1. In2Te3(130) surface (#36): ML-r2SCAN+rVV10 ionization potential 5.43 eV
2. K2GeTe3 (Cmce), (110) surface: ML-r2SCAN+rVV10 ionization potential 4.61 eV
3. C7H7N5(11-3) surface (#14): ML-r2SCAN+rVV10 ionization potential 5.84 eV
4. NaTl4In5Te10(100) surface (#87): ML-r2SCAN+rVV10 ionization potential 5.54 eV
5. CsLiAgSbS4 (P-421m), (001) surface: ML-r2SCAN+rVV10 ionization potential 3.79 eV
6. W3TeS5(0001) surface (#189): ML-r2SCAN+rVV10 ionization potential 5.22 eV
7. AuVO4 (C2/c), (001) surface: ML-r2SCAN ionization potential 7.44 eV
8. Rb3YbNb2O8(0001) surface (#164): ML-r2SCAN ionization potential 5.22 eV
9. ZrTiMo2O10(212) surface (#2): ML-r2SCAN+rVV10 ionization potential 8.04 eV
10. Ag4Zn3S5(11-20) surface (#160): ML-r2SCAN ionization potential 5.71 eV
11. GaSbSe3 (R3m), (01-15) surface: ML-r2SCAN+rVV10 ionization potential 5.38 eV
12. Ba2AuBi(111) surface (#225): ML-r2SCAN ionization potential 2.91 eV